Approximate values from a learned model for possibly hypothetical materials.

formula, functional, remark, work of separation [J/m²]
"P63/mmc YCuO2(11-20) on F-43m InP(100), fit 2", ML-r2SCAN+rVV10, this method failed a lab check, 1.1
BaSiO₃(001) (P2₁2₁2₁)/Ca₂PI(0001) (R-3m) junction, ML-r2SCAN+rVV10, this method failed a lab check, 0.2